Ca6MgO7 (space group R-3m), at 300 K by ML-r2SCAN → phonon thermal conductivity of the isotopically pure crystal 9.1 W m-1 K-1
CoCaAlO4 (space group Cmcm, no. 63), at a temperature of 300 K by ML-r2SCAN → phonon thermal conductivity of the isotopically pure crystal 24.7 W m-1 K-1
CdZn2BeS4 (space group I-42m) by ML-r2SCAN+rVV10 → isotope-pure κ_ph at room temperature, averaged over directions (BTE, r2SCAN) 12.0 W m-1 K-1
NiZn2O3 (space group P63mc, no. 186), temperature: 300 by ML-r2SCAN → isotope-pure κ_ph at room temperature, averaged over directions (BTE, r2SCAN) 37 W m-1 K-1
Na2InRu(PO4)3 (space group Cc, no. 9) by ML-r2SCAN → isotope-pure κ_ph at room temperature, averaged over directions (BTE, r2SCAN) 1.52 W m-1 K-1
GaAl4P5 (space group P21, no. 4) by ML-r2SCAN → isotope-pure κ_ph at room temperature, averaged over directions (BTE, r2SCAN) 43 W m-1 K-1
Zn6Cr2TeO12 (space group P-1, no. 2), at a temperature of 300 K by ML-r2SCAN+U → phonon thermal conductivity of the isotopically pure crystal 3.9 W m-1 K-1
Cs3NaTi8O18 (space group C2/m), at 300 K by ML-r2SCAN → phonon thermal conductivity of the isotopically pure crystal 2.97 W m-1 K-1
SrCeSO6 (space group P312) by ML-r2SCAN → isotope-pure κ_ph at room temperature, averaged over directions (BTE, r2SCAN) 3.22 W m-1 K-1
LaIrO3 (space group Pc, no. 7), at a temperature of 300 K by ML-r2SCAN+rVV10 → phonon thermal conductivity of the isotopically pure crystal 6.3 W m-1 K-1
ScAl3Sb2TeO10 (space group P21/c, no. 14), at a temperature of 300 K by ML-r2SCAN → phonon thermal conductivity of the isotopically pure crystal 8.3 W m-1 K-1
Ti2Al5In2O14 (space group P-1, no. 2) by ML-r2SCAN → isotope-pure κ_ph at room temperature, averaged over directions (BTE, r2SCAN) 7.3 W m-1 K-1